Learned estimates of DFT results for materials that may not exist

When In<sub>0.75</sub>Ga<sub>0.25</sub>As/In<sub>0.4375</sub>Al<sub>0.5625</sub>As on a (001) InP substrate is calculated with ML-HSE06 with spin–orbit coupling (remark: this method failed a lab check), the band offset VBM(In<sub>0.75</sub>Ga<sub>0.25</sub>As) − VBM(In<sub>0.4375</sub>Al<sub>0.5625</sub>As) is 0.35 eV.
We ran ML-r2SCAN on Be solute in Al at 650 K and found that its free energy change per solute atom on segregation from the bulk to grain boundaries is -0.37 eV.